| compound | space group | theory | effective mass (holes) [m_0] |
|---|---|---|---|
| CdB2TeSe6 | C2/c | ML-r2SCAN+rVV10 | 0.90 |